Estimates, from a fitted model

# ML-estimated Debye characteristic temperature [K]; ML-estimated mean atomic volume [Å³/atom]; ML-estimated point of fusion [K]; ML-estimated enthalpy of formation ΔH_f [eV/at.]
YAl$_4$Si$_2$Ir = 438, 17.7, 1634, -0.66
LuCu$_4$Pt = 272, 14.3, 1478, -0.38
HfNbCa = 211, 26, 1528, 0.04
LuScPd$_4$ = 261, 17.0, 1736, -0.9
YPCu4 = 341, 14.4, 1437, -0.49
PrCo0.534Pt1.246As2 = 254, 18.4, 1633, -0.9
BaK$_2$SnO$_2$Se$_2$ = 210, 26, 1185, -1.8
K$_3$EuTe$_3$ = 142, 41, 1111, -1.4
Y$_2$Pt$_{12}$P$_7$ (No. 174) = 223, 15.7, 1510, -0.77
W$_{0.95}$Si$_{0.05}$Se$_2$ (No. 194) = 230, 20, 1614, -0.63
SmI3O10 = 250, 15.4, 841, -1.0
Ge$_2$Dy$_2$Cd = 291, 22, 1737, -0.77
CdCo3C = 415, 11.3, 1336, 0.08
PdSi$_2$ = 353, 15.4, 1178, -0.33
Sn$_{0.42}$In$_{0.58}$Te = 169, 32, 857, -0.36
Sr$_3$FeS$_5$ (No. 62) = 283, 25, 1473, -1.8
Mg$_3$Te$_{0.01}$As$_{1.99}$ = 324, 23, 1650, -0.76
CuHf$_2$S$_4$ = 260, 20, 1740, -1.5
Ho$_2$Fe$_5$C$_5$O$_7$ = 418, 11.5, 1566, -1.4
ZrTl8S6 = 134, 27, 942, -0.63
SrCuAsF = 287, 17.9, 1346, -1.9
Fe0.17Ni0.83 = 453, 11.1, 1614, -0.08
Cu$_3$NaTe$_2$ (No. 214) = 178, 21, 1008, -0.36
CsBeAlO$_3$ = 437, 14.2, 1732, -3.0
NaScTaMnSi$_2$ = 348, 17.5, 1608, -0.48
YCuIn = 291, 21, 1332, -0.48
AgCo$_3$P$_6$Sc$_3$Sr = 412, 16.2, 1659, -1.0
KEu(MoO4)2 = 308, 15.1, 1366, -2.5
Sb$_{0.84}$Ir$_{0.9}$S$_{0.8}$Se$_{0.2}$ = 322, 18.4, 1724, -0.57
Sr$_8$Al$_3$ = 187, 41, 920, -0.12
YSe3 = 218, 24, 1333, -1.4
Rb$_2$Cr$_3$As$_3$ = 196, 24, 1281, -0.38